ML estimates (not first-principles results):

ML-HSEsol predicts that Mg$_{4}$S$_{7}$Sc$_{2}$ in Fd$\bar{3}$m, no. 227 has an estimated E$_{g}$ of 3.00 eV.